Estimated by a model fitted to DFT

zinc-blende GaAs in F-43m, F on As's site next to Hf on Ga's site | ML-estimated hybrid DFT (HSE06) (remark: shallow levels aren't counted) | (+1/+3) CTL above the VBM: 0.25 eV
monoclinic HfO2 in P21/c, Lu on Hf's site next to Si on O's site | ML-estimated hybrid DFT (HSE06) (remark: shallow levels aren't counted) | (-2/-1) CTL above the VBM: 3.66 eV
Al2O3 in C2/m, migration of the Ge interstitial, θ-phase, doubly positive | ML-estimated DFT (r2SCAN) | migration barrier: 0.91 eV
BAs in F-43m, migration of the N interstitial, zinc-blende, net charge 0 | ML-predicted hybrid DFT (HSE06) | migration barrier: 1.57 eV
zinc-blende CdTe in F-43m, complex of In incorporated on the Cd sublattice and a N interstitial | ML-hybrid DFT (HSE06) | association energy for neutral defects (positive if bound): 1.5 eV
alpha-quartz SiO2, complex of a Li interstitial and a Si interstitial | ML-hybrid DFT (HSE06) | association energy for neutral defects (positive if bound): 3.27 eV
TiSi2 in Fddd, Va_Si-mediated Co_Si diffusion, C54 | estimated DFT (r2SCAN) | migration barrier: 1.36 eV
bixbyite In2O3 in Ia-3, complex of Be incorporated on the In sublattice and Sc incorporated on the In sublattice | ML-estimated hybrid DFT (HSE06) | association energy for Be_In⁰ + Sc_In⁰ → (Be_In–Sc_In)⁰ (positive if bound): 0.18 eV
SnO2 in P4_2/mnm, migration of the C interstitial, rutile, doubly positive | estimated DFT (r2SCAN) | migration barrier: 1.36 eV
monoclinic ZrO2 in P2_1/c, complex of Hf incorporated on the Zr sublattice and In incorporated on the Zr sublattice | surrogate hybrid DFT (HSE06) (remark: shallow levels aren't counted) | (0/+1) CTL above the VBM: 0.41 eV
C in Fd-3m, Va_C-mediated Cu_C diffusion, diamond-cubic, singly negative | surrogate hybrid DFT (HSE06) | migration barrier: 8.3 eV
zircon-type HfSiO4, complex of Mg incorporated on the Si sublattice and W incorporated on the Si sublattice | ML-estimated hybrid DFT (HSE06) (remark: shallow levels aren't counted) | (-1/0) CTL above the VBM: 4.23 eV
beta-Si3N4 in P63/m, vacancy of N next to interstitial Li | surrogate hybrid DFT (HSE06) | association energy for E_F at the CBM (positive if bound): 1.71 eV
ordered Hf0.5Zr0.5O2 in Pc, complex of Lu incorporated on the Hf sublattice and Y incorporated on the Hf sublattice, ordered mixed crystal | ML-hybrid DFT (HSE06) (remark: shallow levels aren't counted) | (-2/0) CTL above the VBM: 1.05 eV
α-GaN, complex of Ge incorporated on the Ga sublattice and a Cl interstitial | ML-predicted hybrid DFT (HSE06) (remark: shallow levels aren't counted) | (+1/+2) CTL above the VBM: 1.81 eV
TaLiO3 in R3c, migration of the Ge interstitial, rhombohedral, net charge +4 | ML-predicted DFT (r2SCAN) | migration barrier: 2.35 eV
4H-SiC in P6_3mc, complex of Pd incorporated on the Si sublattice and Sn incorporated on the C sublattice | surrogate hybrid DFT (HSE06) (remark: shallow levels aren't counted) | (-2/-1) CTL above the VBM: 2.53 eV
zinc-blende AlAs, complex of a C interstitial and a Co interstitial | ML-predicted hybrid DFT (HSE06) (remark: shallow levels aren't counted) | (-1/0) CTL above the VBM: 1.12 eV
bixbyite Y2O3, complex of C incorporated on the O sublattice and F incorporated on the O sublattice | ML-predicted hybrid DFT (HSE06) | association energy for C_O⁺² + F_O⁺¹ → (C_O–F_O)⁺³ (positive if bound): -0.3 eV
Si in Fd-3m, Va_Si-mediated B_Si diffusion, diamond-cubic, singly positive | ML-predicted hybrid DFT (HSE06) | migration barrier: 2.2 eV
hexagonal La2O3 in P-3m1, complex of Ca incorporated on the La sublattice and N incorporated on the O sublattice | ML-predicted hybrid DFT (HSE06) (remark: shallow levels aren't counted) | (+3/+4) CTL above the VBM: 1.34 eV
h-BN in P6_3/mmc, complex of C incorporated on the B sublattice and Fe incorporated on the B sublattice | surrogate hybrid DFT (HSE06) | association energy for C_B⁻¹ + Fe_B⁻¹ → (C_B–Fe_B)⁻² (positive if bound): 0.62 eV
InGaZnO4 in P2/m, Li on In's site next to Ti on Zn's site, an ordered alloy | ML-predicted hybrid DFT (HSE06) (remark: shallow levels aren't counted) | (+1/+2) CTL above the VBM: 0.11 eV
zinc-blende Si0.5Ge0.5, complex of Bi incorporated on the Si sublattice and a Co interstitial, ordered mixed crystal | estimated hybrid DFT (HSE06) (remark: shallow levels aren't counted) | (0/+2) CTL above the VBM: 0.62 eV